Estimated by a model fitted to DFT

Formula & Theory & Work of interfacial separation [J/m2] \\
\hline
I-42d AgAlSe2(110) on Pnma Sr2Sn(001) & estimated r2SCAN+rVV10 & 1.03 \\